Estimates, from a fitted model

Each compound, then its ML-estimated bandgap [electron volts]
O₈SiSrV₂ = 2.85
KAg₂H₂I = 2.92
Rb2NaYCl6 = 6.77
GaSb₀.₂₃P₀.₇₇ = 1.77
RbSr0.75Zn1.25BCl2O3 = 6.30
BaSb₁.₈₄As₀.₁₆Se₄ = 1.26
KSbTe₂ = 0.50
Ba₂ZnTeO₆ (space group C2/m, No. 12) = 3.78